At the ML-r2SCAN+rVV10 level, Fm-3m Be2C(111) on Pnma YCrO3(110) (remark: this method failed a lab check) shows an ideal work of separation of 1.68 J m-2.
At the ML-r2SCAN+rVV10 with HSE06 band edges level, Fe(110) on KCl(001) (rock salt structure) shows a Φ_Bn of 2.33 eV.